Estimated by a model fitted to DFT

InGaZnO4 in P2/m, K on Zn's site next to P on O's site, an ordered alloy
functional: ML-predicted HSE06
stabilization energy of the pair in K_Zn(-1) + P_O(-1) → K_Zn–P_O(-2): -0.49 eV

monoclinic HfO2, P at an O site beside Ba in place of one Hf atom
functional: ML-predicted HSE06
energy gain upon Ba_Hf(-2) + P_O(+3) → Ba_Hf–P_O(+1): 2.91 eV

diamond, 1NN complex of a single F interstitial with one Mg atom in place of a host C atom
functional: ML-predicted HSE06
binding energy (attraction positive) for Mg_C(0) + F_i(-1) → Mg_C–F_i(-1): 2.72 eV

hexagonal BN, Be on B's site next to Y on B's site
functional: ML-HSE06
fixed-charge binding energy for Be_B(-1) + Y_B(0) → Be_B–Y_B(-1): 0.11 eV

hexagonal La2O3 in P-3m1, Si at a site normally held by La in the first coordination shell of one H atom in an interstitial position
functional: surrogate HSE06
neutral-state association energy: 4.11 eV

rock-salt MgO, Ga_Mg-N_i pair
functional: ML-predicted HSE06
energy released by the reaction Ga_Mg(+1) + N_i(+1) → Ga_Mg–N_i(+2): -0.23 eV

4H-SiC, F on Si's site next to interstitial Ni
functional: surrogate HSE06
complex binding energy for total charge +2: 1.18 eV

anatase TiO2 in I41/amd, one Ag atom in place of a host Ti atom and Cu occupying one Ti site side by side
functional: ML-estimated HSE06
stabilization energy of the pair in Ag_Ti(-3) + Cu_Ti(-1) → Ag_Ti–Cu_Ti(-4): 0.2 eV

quartz (SiO2) in P3221, Br on the O sublattice in the first coordination shell of Ca occupying one Si site
functional: ML-HSE06
binding energy with pair and constituents neutral: 6.44 eV

Si, vacancy paired with a vanadium interstitial defect
functional: ML-predicted HSE06 hybrid DFT
binding energy E_b for Va_Si′ + vanadium_i^{•} -> (Va_Si-vanadium_i)^{×} (positive if bound): 2.79 eV

HfSiO4 in I41/amd, H_i defect directly beside the Co_i defect
functional: surrogate HSE06
binding energy of the pair in charge state -1: 0.48 eV

zinc-blende CdTe in F-43m, Ni_Cd substitutional defect in the first coordination shell of Br occupying one Te site
functional: ML-predicted HSE06
association energy for Br_Te(+1) + Ni_Cd(0) → Br_Te–Ni_Cd(+1): 0.08 eV

β-Ga2O3, Fe interstitial paired with an extra, interstitial Li atom
functional: surrogate HSE06
binding energy, neutral complex from neutral partners: 0.19 eV

wurtzite ZnO in P63mc, Mn_Zn-Nb_Zn pair
functional: ML-estimated HSE06
binding energy when E_F lies at mid-gap: 0.23 eV

α-Al2O3 in R-3c, nearest-neighbour configuration of the Sc_Al substitutional defect and a single Nb atom replacing Al
functional: ML-HSE06
binding energy associated with Nb_Al(+1) + Sc_Al(0) → Nb_Al–Sc_Al(+1): 0.2 eV

SiGe, ordered as zinc blende (the real alloy is random), nearest-neighbour configuration of one Sn atom in place of a host Si atom and one Bi atom in place of a host Ge atom
functional: surrogate HSE06
charge-neutral pair binding energy: -0.03 eV

alpha-quartz GeO2 in P3121, C_Ge-In_Ge pair
functional: ML-HSE06
pair binding energy for a Fermi level at mid-gap: 0.57 eV

wurtzite GaN, single Mn atom replacing Ga directly beside substitutional Y on the Ga site
functional: ML-HSE06
binding energy of the pair in charge state 0: 0.24 eV

bixbyite In2O3 in Ia-3, S on O's site next to a vacancy of O
functional: ML-predicted HSE06
pair binding energy at total charge +8: -2.74 eV

zinc-blende ZnSe in F-43m, K_i defect directly beside Hf substituting for Zn
functional: ML-predicted HSE06
fixed-charge binding energy for Hf_Zn(+1) + K_i(+1) → Hf_Zn–K_i(+2): -0.26 eV

In0.5Ga0.5As, with In and Ga in alternate (001) planes (the real alloy is mostly random), 1NN complex of Nb at a site normally held by Ga with interstitial Na
functional: ML-HSE06
binding energy of the +3 complex: -0.47 eV

tetragonal SrTiO3 in I4/mcm, Re_Ti substitution paired with Zr replacing a Ti atom
functional: ML-HSE06
binding energy of the complex formed via Re_Ti(0) + Zr_Ti(0) → Re_Ti–Zr_Ti(0): -0.04 eV

cubic Sc2O3, Cl on the O site paired with substitutional Mn on the Sc sublattice
functional: estimated HSE06
complex binding energy, Cl_O(+1) + Mn_Sc(0) → Cl_O–Mn_Sc(+1): 0.69 eV

2H-MoS2, O_S substitutional defect next to substitutional Si on the Mo site
functional: surrogate HSE06
equilibrium binding energy at the valence band's top: 0.23 eV